ML-DFT-r2SCAN predicts that the Mo(Re) alloy at 700 K has a free energy of segregation to grain boundaries of -0.29 eV.

ML-DFT-r2SCAN gives the Ir(O) alloy at 750 K a free energy of segregation to grain boundaries of -1.36 eV.

ML-DFT-r2SCAN predicts that the Pd(F) alloy at 650 K has a free energy of segregation to grain boundaries of -0.69 eV.

ML-DFT-r2SCAN gives the Cu(Fe) alloy at 800 K a free energy of segregation to grain boundaries of -0.14 eV.

ML-DFT-r2SCAN gives Mg in Ag at 550 K a free energy of segregation to grain boundaries of -0.14 eV.

ML-DFT-r2SCAN predicts that Ca in Al at 650 K has a free energy of segregation to grain boundaries of -1.08 eV.

ML-DFT-r2SCAN gives the Ag(Bi) alloy at 850 K a free energy of segregation to grain boundaries of -0.30 eV.

ML-DFT-r2SCAN predicts that I in Ta at 600 K has a free energy of segregation to grain boundaries of -1.24 eV.

ML-DFT-r2SCAN gives Mn solute in hcp Co at 550 K a free energy of segregation to grain boundaries of -0.22 eV.

ML-DFT-r2SCAN gives the Al(Ir) alloy at 500 K a free energy of segregation to grain boundaries of -0.63 eV.

ML-DFT-r2SCAN predicts that the Au(Li) alloy at 450 K has a free energy of segregation to grain boundaries of -0.08 eV.

ML-DFT-r2SCAN gives the Al(Ta) alloy at 400 K a free energy of segregation to grain boundaries of -0.33 eV.